Estimates for ideal, clean interfaces

formula	functional	remark	work of separation W_sep [J m⁻²]
I4/mcm CuAl2(211) on R-3m RbErS2(10-14)	ML-estimated r²SCAN+rVV10	this method failed a lab check: work of separation	0.88
NbC(100) [Fm-3m] with a Nb5N6(10-10) [P63/mcm] overlayer	ML-estimated r²SCAN+rVV10	-	2.51
IrGe4(10-11) [P3121] with a TaB2(10-12) [P6/mmm] overlayer	ML-estimated r²SCAN+rVV10	-	2.65
Imm2 Cu2SnTe3(010) on P63/mmc BaAgSb(10-10)	ML-estimated r²SCAN+rVV10	this method failed a lab check: work of separation	0.87
ZnO(11-20) [P63mc] with a K2HgO2(001) [I4/mmm] overlayer	ML-estimated r²SCAN+rVV10	-	0.89
IrO2(101) [P42/mnm] with an YGe(001) [Cmcm] overlayer	ML-estimated r²SCAN+rVV10	-	3.17
Al(111) coating on Ta-terminated aluminium diboride-structured TaB2(0001)	ML-estimated r²SCAN+rVV10	this method has passed no lab check, and failed one on pairs that react	4.1
BeO(11-20) [P63mc] with a TmIn3(100) [Pm-3m] overlayer	ML-estimated r²SCAN+rVV10	this method failed a lab check: work of separation	0.95
Sr(111) coating on pseudobrookite-structured Ta3N5(011)	ML-estimated r²SCAN+rVV10	this method failed its lab check	2.11
Sr(10-10) [P63/mmc] with a Nb3Te(100) [Pm-3n] overlayer	ML-estimated r²SCAN+rVV10	-	1.62
PdTe(0001) [P63/mmc] with a Lu(0001) [P63/mmc] overlayer	ML-estimated r²SCAN+rVV10	-	3.78
AgTcO4(001) [I41/a] with a HfSe3(001) [P21/m] overlayer	ML-estimated r²SCAN+rVV10	-	0.32
AlNbO4(001) [C2/m] with a FeNi(100) [P4/mmm] overlayer	ML-estimated r²SCAN+rVV10	this method failed a lab check: work of separation	0.97
Zr2Si(101) [I4/mcm] with a HfB2(0001) [P6/mmm] overlayer	ML-estimated r²SCAN+rVV10	-	4.78
HfIr3(111) [Pm-3m] with a ScAl3(100) [Pm-3m] overlayer	ML-estimated r²SCAN+rVV10	-	4.64
V2O5(001) [P21/m] with a PtS2(0001) [P-3m1] overlayer	ML-estimated r²SCAN+rVV10	-	0.26
BaSiO3(001) [P212121] with a TaBO4(110) [I41/amd] overlayer	ML-estimated r²SCAN+rVV10	-	0.88
Fm-3m TiN(100) on Ima2 Sr2In2O5(100)	ML-estimated r²SCAN+rVV10	this method failed a lab check: work of separation	2.09
Pnma FeB(001) on Pm-3m PaIr3(100)	ML-estimated r²SCAN+rVV10	-	4.74
Li(110) on MoO3(100) (molybdite structure)	ML-estimated r²SCAN+rVV10	this method failed a lab check: a work of adhesion's change between two substrates	4.1
LaZn(100) [Pm-3m] with an YSi2(001) [I41/amd] overlayer	ML-estimated r²SCAN+rVV10	-	2.57
NdPt2(110) [Fd-3m] with a Mo3Ge(110) [Pm-3n] overlayer	ML-estimated r²SCAN+rVV10	-	4.07
KErTe2(10-14) [R-3m] with a V(110) [Im-3m] overlayer	ML-estimated r²SCAN+rVV10	this method failed a lab check: work of separation	1.56
MoTe2(001) [P21/m] with a NbRu(110) [P4/mmm] overlayer	ML-estimated r²SCAN+rVV10	-	1.94